Surrogate-model predictions

YSi(111)/InP(110)
functional: ML-r²SCAN+rVV10
remark: this method failed a lab check: work of separation
ideal work of separation: 1.3 J/m2